Approximate values: calculated results with some random noise added.

In the case of Ru$_{\mathrm{i}}$ migration in zirconium silicate (I4$_{1}$/amd, no. 141, zircon-type, +1 charge state, unpaired electrons: 1) (remark: If the spin changes on the way, to 3 unpaired electrons, the barrier in r2SCAN could be as low as 1.00 eV; If the spin changes on the way, to 3 unpaired electrons, the barrier in HSE06 could be as low as 1.02 eV), the E$_{m}$ (along [0 0 1] and possibly other directions) from approximate HSE06 hybrid DFT is 1.42 eV.
For the migration barrier in the (0 0 1) plane for Mn$_{\mathrm{i}}$ migration in gallium nitride (P6$_{3}$mc, no. 186, wurtzite, +2 charge state, unpaired electrons: 5), the approximate r2SCAN meta-GGA value is 1.71 eV.
With approximate r2SCAN meta-GGA, the E$_{mig}$ for 3D diffusion for Br migration by the interstitial mechanism in YOF (R-3m, rhombohedral, charge +1) is about 1.62 eV.
With approximate r2SCAN meta-GGA, the migration barrier in the (0 0 1) plane for H$_{\mathrm{i}}$ migration in tungsten diselenide (P6$_{3}$/mmc, no. 194, bulk 2H, +1 charge state) is about 1.31 eV.
Using approximate r2SCAN meta-GGA, we find that the migration barrier in the (0 0 1) plane for diffusion of the In$_{\mathrm{Ta}}$-Va$_{\mathrm{Ta}}$ complex in tantalum nitride (P$\bar{6}$m2, no. 187, WC-type) is about 3.88 eV.
The approximate HSE06 hybrid DFT prediction for the E$_{mig}$ for 3D diffusion of Mo$_{\mathrm{i}}$ migration in zinc sulfide (F$\bar{4}$3m, no. 216, zinc-blende, neutral) (remark: At the highest saddle the closed shell isn't the lowest electronic state; If the spin changes on the way, to 4 unpaired electrons, the barrier in r2SCAN could be as low as 0.73 eV; If the spin changes on the way, to 4 unpaired electrons, the barrier in HSE06 could be as low as 0.77 eV; If the spin changes on the way, to 2 unpaired electrons, the barrier in r2SCAN in the smaller cell could be as low as 1.20 eV) is about 1.82 eV.
Note on F$_{\mathrm{i}}$ migration in zirconia (P2$_{1}$/c, no. 14, monoclinic, -1 charge state) (remark: The lowest form's or the saddle's largest moves, in the smaller cell and then in HSE06, add up to over 0.8 Å, so HSE06's value is less sure): migration barrier in the (1 0 0) plane with approximate HSE06 hybrid DFT is about 0.77 eV.
For Al$_{\mathrm{i}}$ migration in titanium dioxide (P4$_{2}$/mnm, no. 136, rutile, +3 charge state), approximate HSE06 hybrid DFT gives the migration energy (E$_{m}$) parallel to [0 0 1] as 0.2 eV.
The predicted migration energy (E$_{m}$) parallel to [0 0 1] for Li$_{\mathrm{i}}$ migration in germanium dioxide (P3$_{1}$21, no. 152, α-quartz, +1 charge state), using approximate r2SCAN meta-GGA, is 0.31 eV.
[approximate HSE06 hybrid DFT] The migration energy (E$_{m}$) parallel to [0 0 1] for Mo migration by the interstitial mechanism in GeO2 (P3121, α-quartz, charge +2, unpaired electrons: 2) is 1.1 eV.
System: Mo$_{\mathrm{i}}$ migration in indium oxide (Ia$\bar{3}$, no. 206, bixbyite, +6 charge state) (remark: r2SCAN's barrier changed by -0.56 eV from the smaller supercell to the larger, so it may not be converged in the cell's size; In r2SCAN another form that isn't compact lies up to 0.7 eV below the one that the barrier counts from; The lowest form's or the saddle's largest moves, in the smaller cell and then in HSE06, add up to over 0.8 Å, so HSE06's value is less sure); functional: approximate r2SCAN meta-GGA; E$_{mig}$ for 3D diffusion: about 2.0 eV.
The table lists the approximate HSE06 hybrid DFT migration barrier in the (0 0 1) plane for Al$_{\mathrm{i}}$ migration in zinc oxide (P6$_{3}$mc, no. 186, wurtzite, +3 charge state) (remark: In r2SCAN a form with the displaced host atom further from the guest, or the host further rearranged, lies up to 0.3 eV below the lowest compact form) as about 1.63 eV.
If you need the E$_{mig}$ for 3D diffusion for Au$_{\mathrm{i}}$ migration in zinc oxide (P6$_{3}$mc, no. 186, wurtzite, +1 charge state), approximate HSE06 hybrid DFT gives 1.24 eV.
For Li$_{\mathrm{i}}$ migration in gallium antimonide (F$\bar{4}$3m, no. 216, zinc-blende, +1 charge state), the approximate HSE06 hybrid DFT E$_{mig}$ for 3D diffusion is about 0.8 eV.
